Within ML-r²SCAN, BeGeN2 (space group P41212) is found to have an estimated band-gap energy of 3.96 eV.

Within ML-r²SCAN, Na16Pt7SiH16F64 (space group C2/m) is found to have an estimated band-gap energy of 2.98 eV.

the Fe(110)–La₂SiO₅(100) (X1 oxyorthosilicate type) interface was studied in ML-r2SCAN+rVV10 (remark: this method failed a lab check), where its work of separation W_sep equals 1.30 J m-2.

triclinic Sc₅Tl₂IO₈ (space group P-1, No. 2) was studied in ML-r2SCANh, where its high-frequency dielectric constant equals 4.79.

Within an ML model of a dielectric-dependent hybrid with spin–orbit coupling, a CaSnO₃/LaAlO₃ heterostructure (substrate: PbTiO₃(001)) (remark: this method failed a lab check) is found to have a ΔEv (CaSnO₃ relative to LaAlO₃) of -0.81 eV.

Cmce CoGe₂(110) covered by P4₂/nmc Zn₃P₂(100) was studied in ML-r2SCAN+rVV10 (remark: this method failed a lab check), where its work of separation W_sep equals 1.91 J m-2.

Sn-site Ga in monoclinic Mg₂SnSiN₄ (space group Pc, No. 7) was studied in an ML model of the study of a defect (r2SCAN+rVV10, against HSE06's band edges, with one trapped carrier's self-interaction removed) (remark: further charges may be stable), where its defect formation enthalpy at mid-gap EF under the growth conditions most favourable to the defect equals 0.77 eV.

Within ML-r2SCAN+rVV10, a (01-111)-oriented surface of rhombohedral Ca-Hg compound Ca₂Hg (space group R-3m, No. 166) is found to have an E_vac − EF of 2.87 eV.